compound & theory & remark & W_sep [J/m²] \\
\hline
pyrochlore gadolinium stannate (110)/cubic lanthanum aluminate (110) stack & ML-r²SCAN+rVV10 & this method failed a lab check & 1.27 \\